Predictions of a model fitted to DFT for real and hypothetical materials.

Within ML-r2SCAN, hexagonal CeLaH2Te2 in P-6m2 is found to have a hole effective mass of 8.7 m0.

hexagonal Rb2Si3O7 in P63/mmc was studied in ML-r2SCAN, where its hole effective mass equals 2.60 m0.

monoclinic Be3(SbO4)2·2H2O in C2/c was studied in ML-r2SCAN, where its hole effective mass equals 6.0 m0.

monoclinic C8H2ClAsN2S2Se2 in Pc was studied in ML-r2SCAN+rVV10, where its hole effective mass equals 3.08 m0.

triclinic AuI2 (gold iodide) in P-1 was studied in ML-r2SCAN+rVV10, where its hole effective mass equals 0.67 m0.

Within ML-r2SCAN+U, BaNi2SeO6 in R3 is found to have a hole effective mass of 8.2 m0.

Within ML-r2SCAN+U, cubic double perovskite NbCrSr2O6 is found to have a hole effective mass of 2.68 m0.

tetragonal Mg2TePt2WO12 in P42nm was studied in ML-r2SCAN, where its hole effective mass equals 2.96 m0.

Within ML-r2SCAN, triclinic K3NiH5 (potassium nickel hydride) in P1 is found to have a hole effective mass of 17.5 m0.

Within ML-r2SCAN+rVV10, orthorhombic Au2ZnSiTe4 in I222 is found to have a hole effective mass of 0.51 m0.

hexagonal Rb3SBr in P63/mmc was studied in ML-r2SCAN+rVV10, where its hole effective mass equals 5.6 m0.

orthorhombic Au4AtCl3 in Cmm2 was studied in ML-r2SCAN+rVV10, where its hole effective mass equals 0.67 m0.